Neither calculated nor measured, every value below is a machine-learned model's estimate of what the named method would find. Some random noise has been added.

The ML-predicted HSE06 data give the pairing energy (isolated defects minus complex) for neutral defects for the nitrogen–manganese complex (N_{O}–Mn_{i}) in o-HfO2 (Pca21, #29) as about 4.5 eV.
For the N-Ni pair (N<sub>i</sub>–Ni<sub>Hf</sub>) in orthorhombic hafnium(IV) oxide (No. 29), we find the ML-predicted HSE06 pair binding energy (neutral pair from neutral constituents, positive = bound) to be 2.49 eV.
For the Pt–C complex (Pt_Ga–C_Sb) in GaSb (gallium(III) antimonide), ML-predicted HSE06 gives the pairing energy (positive means attraction) for neutral pair from neutral constituents as -0.4 eV.
In this work, the binding energy of the complex for neutral defects (positive means attraction) for the (N_S + Si_S) complex in 2H-MoS2 at the ML-predicted HSE06 level is 0.2 eV.
In the case of the Au<sub>i</sub>–F<sub>i</sub> pair in hexagonal La<sub>2</sub>O<sub>3</sub>, the association energy (neutral defects, positive if bound) from ML-predicted HSE06 is about 1.7 eV.
The ML-predicted HSE06 value of the binding energy (positive if they attract) (between neutral defects) for a complex of a substitutional bromine impurity at the selenium site and hafnium in an interstitial position in 2H-tungsten diselenide is -0.10 eV.
The E_bind for neutral pair from neutral constituents (positive means attraction) obtained with ML-predicted HSE06 for B substituting for Sn neighboring Ga substituting for Sn in α-OSn is 0.3 eV.
Modelling the Ta_i-S_i associate in gallium antimonide-I with ML-predicted HSE06, one finds that the binding energy (positive if they attract) (between neutral defects) is about 0.4 eV.
System: Cu on Zn's site next to interstitial Co in ZnTe (F-43m); functional: ML-predicted HSE06; binding energy E_b for neutral defects (positive means attraction): about 1.9 eV.
For the binding energy (positive if they attract) (between neutral defects) for the (Si_Ga–Hf_i) defect complex in zinc-blende GaAs, the ML-predicted HSE06 value is 0.2 eV.
When the bismuth-palladium pair (Bi_{O}–Pd_{i}) in α-tin monoxide (P4/nmm, #129) is treated with ML-predicted HSE06, the Eb (> 0 is attractive) for neutral pair from neutral constituents is 0.9 eV.
The binding energy (positive if they attract) (between neutral defects) obtained with ML-predicted HSE06 for Li on Si's site next to Ru on Si's site in 4H-SiC (P63mc) is about 1.37 eV.
The ML-predicted HSE06 pairing energy for neutral pair from neutral constituents (positive means attraction) for N on O's site next to interstitial Pt in hexagonal La2O3 (P-3m1) is 4.02 eV.
[ML-predicted HSE06] The binding energy of the complex (isolated defects minus complex) for neutral defects for Br on Se's site next to La on Zn's site in zinc-blende ZnSe (F-43m) is about 0.1 eV.
Here the binding energy (positive if they attract) (between neutral defects) for the Co(Zn)–Au(i) complex in ZnSe is given by ML-predicted HSE06 as about 2.0 eV.
